Estimated by a model fitted to DFT

{"compound": "Fm-3m Co(111) on F-43m InP(111)B", "method": "ML-estimated r2SCAN+rVV10", "remark": "this method failed a lab check: work of separation", "interface separation energy [J/m²]": 2.7}
{"compound": "Fm-3m HfN(100) on Pm-3m AuZn(110)", "method": "ML-estimated r2SCAN+rVV10", "interface separation energy [J/m²]": 2.2}
{"compound": "RuAl(110) grown on YMg(100)", "method": "ML-estimated r2SCAN+rVV10", "interface separation energy [J/m²]": 3.2}
{"compound": "WC(10-10) grown on ScRh3(100)", "method": "ML-estimated r2SCAN+rVV10", "interface separation energy [J/m²]": 5}
{"compound": "WC(10-10) grown on ScTe(10-11)", "method": "ML-estimated r2SCAN+rVV10", "interface separation energy [J/m²]": 2.6}
{"compound": "Ni3B(010) grown on TiB2(0001)", "method": "ML-estimated r2SCAN+rVV10", "interface separation energy [J/m²]": 6}
{"compound": "LaOCl(001) grown on La2O2S(0001)", "method": "ML-estimated r2SCAN+rVV10", "interface separation energy [J/m²]": 0.4}
{"compound": "TaB2(10-11) grown on Nd(0001)", "method": "ML-estimated r2SCAN+rVV10", "interface separation energy [J/m²]": 2.9}
{"compound": "SnSe(010) [Cmcm] grown on BaZrO3(100)", "method": "ML-estimated r2SCAN+rVV10", "interface separation energy [J/m²]": 0.9}
{"compound": "Cu2CdSiS4(110) grown on Cu2MgSiSe4(110)", "method": "ML-estimated r2SCAN+rVV10", "interface separation energy [J/m²]": 0.9}
{"compound": "hexagonal NbN(10-10) grown on Cs2S(101)", "method": "ML-estimated r2SCAN+rVV10", "remark": "this method failed a lab check: work of separation", "interface separation energy [J/m²]": 0.6}
{"compound": "orthorhombic CaSnO3(010) grown on BaMgF4(010)", "method": "ML-estimated r2SCAN+rVV10", "interface separation energy [J/m²]": 0.8}